Crystal, Space group, Method, Logarithmic volume derivative of the magnetic moment
LaZrSb6Ir2, #174, ML-r²SCAN, 2.7